Crystal & Symmetry & Functional & Result \\
\hline
Y8Si7Ge4Ru20S & P-42m & ML-r2SCAN & unscreened plasma frequency 2.84 eV \\
NiEuGe3 & I4mm & ML-r2SCAN & unscreened plasma frequency ω_p from the r²SCAN functional 3.65 eV \\
Ca2AgAu3Ga4 & P-4m2 & ML-r2SCAN & unscreened plasma frequency 5.57 eV \\
MoZr5 & Cm & ML-r2SCAN & unscreened plasma frequency 3.39 eV \\
Al3Ga4Pd & Pmma & ML-r2SCAN & unscreened plasma frequency 6.29 eV \\
Al3PdCa4 & P-62m & ML-r2SCAN & unscreened plasma frequency 3.54 eV \\
Ta2InS4 & Imm2 & ML-r2SCAN & unscreened plasma frequency 2.44 eV \\
SnSc3Se5 & Cm & ML-r2SCAN & unscreened plasma frequency 2.04 eV \\
ZnGa3Sr2P4 & P-4m2 & ML-r2SCAN & unscreened plasma frequency 4.58 eV \\
Au6RhCa8Na2Rb4 & Pmma & ML-r2SCAN & unscreened plasma frequency 2.30 eV \\
Bi2CuPd5 & Pmma & ML-r2SCAN & unscreened plasma frequency 3.74 eV \\
Mg3Sc & P6_3/mmc & ML-r2SCAN & unscreened plasma frequency 3.95 eV \\
Co2SiP4 & Fd-3m & ML-r2SCAN & unscreened plasma frequency 3.09 eV \\
ZnTi4Nb2 & C2/m & ML-r2SCAN & unscreened plasma frequency 3.00 eV \\
Ru4NbMo5 & P4/mmm & ML-r2SCAN & unscreened plasma frequency 5.90 eV \\
AlNiGe2 & P1 & ML-r2SCAN & unscreened plasma frequency 3.43 eV \\